Machine-learning estimates, not calculations

estimated r2SCAN+rVV10 run on Pnma ZrPtGe(001) on Fm-3m Tl2PtCl6(111) (remark: this method failed a lab check: work of separation) finished: work of separation = 1.1 J/m²